Compound & Space group & Case & Method & Remark & Result \\
\hline
a-Al0.5Ta0.5O1.22N0.52 on top of InAs & - & - & ML-r²SCAN with hybrid band edges & a learned potential made the glass; this method failed a lab check & electron barrier 2.43 eV \\
Pt(001) on Nb2C(01−12) (anti-CdI2 structure) & - & - & ML-r²SCAN+rVV10 & this method failed a lab check & work of separation 4.88 J/m² \\
Ga18As8S74 glass & - & - & ML-DFT-HSE06 & a learned potential made the glass & estimated gap without tail states 2.32 eV \\
Bi2GaSe2BrCl4 & Pc & (010) surface, from the bulk band edges & ML-r²SCAN+rVV10 & - & ionization energy 6.80 eV \\
Si0.58Mg0.42O1.053N0.351 glass & - & - & ML-r²SCAN with HSE06's shift & a learned potential made the glass; this method failed a lab check & estimated Tauc gap 5.28 eV \\
NbRhSn half-Heusler(100) surface & - & - & ML-DFT-r2SCAN & - & surface energy 2.23 J/m2 \\
Th9Si4S10 & Cmmm & - & ML-DFT-r2SCAN & - & formation energy -1.78 eV/atom \\
Li2Pr4Ni11B10 & P4/mbm & (111) surface & ML-DFT-r2SCAN & - & surface energy 1.62 J/m2 \\
InP–AlxGa1−xAs (x = 0.25) heterointerface, pseudomorphic on AlAs(001) & - & - & ML-HSE06 with spin–orbit coupling & this method failed a lab check & hole barrier from the first layer into the second -0.16 eV \\
SrMgVZn10Pd4 & R3m & - & ML-DFT-r2SCAN & - & shear modulus 40.0 GPa \\
ZnHfN2 & Pna21 & (110) surface, from the bulk band edges & ML-DFT-HSE06 & - & ionization energy 5.38 eV \\
Ca2Mn3Si4 & Ibam & - & ML-DFT-r2SCAN & - & estimated band gap 0.00 eV \\